# A fitted model's guesses for possibly hypothetical materials (not first-principles results)

We ran an ML model of the study of adsorption in HSE06 (starting from r²SCAN's structures) on the (001) surface of GdYSb (I4/mmm) and found that its ΔE_ads(OH) at the HSE06 level is -1.81 eV.

When the (100) surface of Er4RhIn (F-43m) is calculated with ML-RPBE, the RPBE ΔE_ads(*H) is -0.84 eV.

When rhombohedral Li2Si3Ga(01-12) surface (#166) is calculated with an ML model of the study of adsorption in HSE06+D4 (starting from r²SCAN's structures), the adsorption energy E_ads of NH3 calculated using HSE06 with the D4 dispersion correction is -0.97 eV.

We ran an ML model of the study of adsorption in HSE06 (starting from r²SCAN+rVV10's structures) on monoclinic WPt2(001) surface (#10) and found that its ΔE_ads(CO) at the HSE06 level is -1.37 eV.

We ran an ML model of the study of adsorption in HSE06+D4 (starting from r²SCAN+rVV10's structures) on orthorhombic FePd6Cu5(010) surface (#65) and found that its adsorption energy E_ads of CO calculated using HSE06 with the D4 dispersion correction is -1.55 eV.

When hexagonal Ir3Mg(0001) surface (#193) is calculated with ML-RPBE, the RPBE ΔE_ads(*N) is -0.46 eV.

We ran ML-r2SCAN on cubic Al2TiIn(110) surface (#225) and found that its E_ads(O) from r2SCAN is -2.02 eV.

When hexagonal Hf3GeN2(10-10) surface (#194) is calculated with ML-RPBE, the RPBE ΔE_ads(*N) is -0.84 eV.

We ran an ML model of the study of adsorption in HSE06 (starting from r²SCAN's structures) on the (100) surface of Li4AsSe5 (C2/m) and found that its hydrogen adsorption energy calculated with the HSE06 hybrid functional is -0.10 eV.

We ran ML-RPBE on the (3-1-24) surface of Co13HfGe7Se7 (R3) and found that its RPBE ΔE_ads(*H) is -0.31 eV.

When the (11-20) surface of AlAs (P63mc) is calculated with ML-RPBE, the RPBE ΔE_ads(*N) is 1.14 eV.

When hexagonal Hg2Tl6Sb(11-24) surface (#189) is calculated with ML-r2SCAN, the E_ads(S) from r2SCAN is -0.33 eV.

We ran an ML model of the study of adsorption in HSE06+D4 (starting from r²SCAN's structures) on rhombohedral HfC(10-14) surface (#146) and found that its adsorption energy E_ads of CO calculated using HSE06 with the D4 dispersion correction is -1.51 eV.

We ran ML-r2SCAN on tetragonal IrPt(001) surface (#129) and found that its E_ads(H) from r2SCAN is -0.50 eV.

When trigonal Ti6NbV7S26(210) surface (#147) is calculated with an ML model of the study of adsorption in HSE06 (starting from r²SCAN's structures), the hydrogen adsorption energy calculated with the HSE06 hybrid functional is -0.45 eV.

When the (130) surface of Zr3GaP (Cmcm) is calculated with an ML model of the study of adsorption in HSE06 (starting from r²SCAN's structures), the hydrogen adsorption energy calculated with the HSE06 hybrid functional is -1.47 eV.